Surrogate-model predictions

Compound & Theory & Remark & Work of separation [J/m2] \\
\hline
fcc Co(100)/hexagonal MoTe2(0001) interface & ML-predicted r²SCAN+rVV10 & this method failed a lab check: work of separation & 1.22 \\